Estimates for ideal, clean interfaces

cubic KMgF3 (100)/trigonal CaMg2Sb2 (0001) interface by ML-r²SCAN+rVV10 => W_sep 0.74 J m⁻²
rhombohedral Sb2Te3 (0001)/hexagonal MoSe2 (0001) interface by ML-r²SCAN+rVV10 => W_sep 0.27 J m⁻²
tetragonal PbTiO3 (100)/trigonal SrZn2P2 (10-11) interface by ML-r²SCAN+rVV10 => W_sep 1.2 J m⁻²
β-FeSi2 (110)/trigonal Tm2O2S (0001) interface by ML-r²SCAN+rVV10 => W_sep 1.82 J m⁻²